# Neural-network predictions for materials that may not exist (not first-principles results)

ML-DFT-r2SCAN run on KBiO(SeO4) (I-4), (211) slab finished: surface energy = 0.32 J/m2
ML-r²SCAN+rVV10 run on ZrB2(10-11)/rhombohedral GeTe(11-20), coincidence cell 2 (remark: this method failed a lab check) finished: interfacial work of separation = 1.68 J/m2
ML-HSE06+SOC run on Hg0.5625Zn0.4375S0.6875Te0.3125/Al0.5In0.5As heterostructure grown on GaAs(001) (remark: this method failed a lab check) finished: valence band offset Ev(Hg0.5625Zn0.4375S0.6875Te0.3125) − Ev(In0.5Al0.5As) = -0.06 eV
ML-DFT-r2SCAN run on SiO2/HfO2 (amorphous, oxide dipole layer with Th/In = 75/25) (remark: a learned potential made the glass; this method failed a lab check; the HfO2 is largely crystalline) finished: gate threshold voltage shift = -0.303 V